Rough figures, taken from calculations and perturbed at random

Task: estimate the approximate DFT-HSE06 result for Mg on Hf's site next to interstitial H in HfO2 [Pca21].
Answer: complex binding energy (Mg(Hf)²⁻ + H(i)¹⁻ → (Mg(Hf)–H(i))³⁻, energy released on pairing) 0.29 eV

Q: What does approximate DFT-HSE06 give for a Ge–H defect pair (Ge(Si)–H(i)) in Si (silicon)?
A: The complex binding energy (Ge(Si)⁰ + H(i)¹⁻ → (Ge(Si)–H(i))¹⁻, energy released on pairing) is 0.28 eV.

Task: estimate the approximate DFT-HSE06 result for a Hf–Hf defect pair (Hf(Al)–Hf(Al)) in theta-alumina (remark: the host may rearrange around Hf_Al–Hf_Al(-1)).
Answer: complex binding energy (Hf(Al)¹⁻ + Hf(Al)⁰ → (Hf(Al)–Hf(Al))¹⁻, energy released on pairing) 0.84 eV

Q: What does approximate DFT-HSE06 give for an Al–F defect pair (Al(Zr)–F(O)) in monoclinic zirconia [P2_1/c]?
A: The complex binding energy (neutral pair from neutral constituents, energy released on pairing) is 5.08 eV.

Q: What does approximate DFT-HSE06 give for Al on Si's site next to a vacancy of O in HfSiO4 [I41/amd]?
A: The complex binding energy (Al(Si)¹⁻ + Vac(O)¹⁺ → (Al(Si)–Vac(O))⁰, energy released on pairing) is 0.84 eV.

Q: What does approximate DFT-HSE06 give for a F–P defect pair (F(O)–P(Ge)) in alpha-quartz germanium dioxide?
A: The complex binding energy (Fermi level in the middle of the gap, energy released on pairing) is -0.36 eV.

Q: What does approximate DFT-HSE06 give for a C–F defect pair (C(N)–F(i)) in GaN (gallium nitride) (remark: C_N–F_i can rearrange into a lower defect; F_i can rearrange into a lower defect)?
A: The complex binding energy (C(N)⁰ + F(i)⁰ → (C(N)–F(i))⁰, energy released on pairing) is 2.13 eV.

Q: What does approximate DFT-HSE06 give for a C–Y defect pair (C(O)–Y(Hf)) in HfZrO4 (HZO) [Pc] (long-range-ordered alloy)?
A: The complex binding energy (C(O)²⁻ + Y(Hf)¹⁻ → (C(O)–Y(Hf))³⁻, energy released on pairing) is -0.98 eV.

Q: What does approximate DFT-HSE06 give for an Al–H defect pair (Al(Zn)–H(i)) in ZnSe (zinc selenide)?
A: The complex binding energy (Al(Zn)¹⁺ + H(i)¹⁺ → (Al(Zn)–H(i))²⁺, energy released on pairing) is -0.5 eV.

Q: What does approximate DFT-HSE06 give for Al on Mg's site next to a vacancy of O in MgO [Fm-3m]?
A: The complex binding energy (Al(Mg)¹⁺ + Vac(O)⁰ → (Al(Mg)–Vac(O))¹⁺, energy released on pairing) is -0.11 eV.

Task: estimate the approximate DFT-HSE06 result for S on C's site next to interstitial N in 4H-SiC [P63mc] (remark: N_i can rearrange into a lower defect).
Answer: complex binding energy (S(C)²⁺ + N(i)¹⁻ → (S(C)–N(i))¹⁺, energy released on pairing) 1.08 eV

Q: What does approximate DFT-HSE06 give for a vacancy–vacancy defect pair (Vac(Zn)–Vac(Zn)) in ZnO (zinc oxide) (remark: the host may rearrange around v_Zn–v_Zn(-1))?
A: The complex binding energy (Vac(Zn)¹⁻ + Vac(Zn)⁰ → (Vac(Zn)–Vac(Zn))¹⁻, energy released on pairing) is 1.9 eV.

Task: estimate the approximate DFT-HSE06 result for P on Ge's site next to interstitial F in diamond-cubic Ge [Fd-3m].
Answer: complex binding energy (P(Ge)¹⁺ + F(i)¹⁻ → (P(Ge)–F(i))⁰, energy released on pairing) 0.86 eV

Q: What does approximate DFT-HSE06 give for an Al–Al defect pair (Al(C)–Al(C)) in C (carbon) [Fd-3m]?
A: The complex binding energy (neutral pair from neutral constituents, energy released on pairing) is 2.98 eV.

Q: What does approximate DFT-HSE06 give for a Si–Sn defect pair (Si(In)–Sn(In)) in CuAu-type InGaAs2 (long-range-ordered alloy)?
A: The complex binding energy (Fermi level at the conduction band minimum, energy released on pairing) is -0.25 eV.

Task: estimate the approximate DFT-HSE06 result for an O–vacancy defect pair (O(P)–Vac(In)) in InP (indium phosphide) (remark: O_P–v_In can rearrange into a lower defect; v_In can rearrange into a lower defect).
Answer: complex binding energy (O(P)¹⁺ + Vac(In)¹⁻ → (O(P)–Vac(In))⁰, energy released on pairing) 1.46 eV